Thanks — so Ti21Se8 has an ML-estimated bulk modulus of 106 GPa, right?